Machine-learning estimates (not calculations):

With ML-r2SCAN, we obtain for Cd3InScSe (Pnma) a formation energy per atom of -0.50 eV per atom.
Calculations on AlAu5 (Cmmm) with ML-PBEsol+SOC yield a room-temperature resistivity of 11.4 μΩ cm.